Machine-learning estimates, not calculations

compound, method, remark, work of separation [J/m²]
Nb(110)/MgSiN₂(100) interface, estimated r²SCAN+rVV10, this method failed its lab check, 2.63
P-3m1 CaO2H2(0001) on Fm-3m K2PtCl6(111), estimated r²SCAN+rVV10, -, 0.39
FeNi(100) [P4/mmm]/PrH₂(110) [Fm3̄m] stack, estimated r²SCAN+rVV10, -, 2.42
ZrW₂(110) [Fd3̄m]/YF₃(010) [Pnma] stack, estimated r²SCAN+rVV10, this method failed a lab check: work of separation, 1.05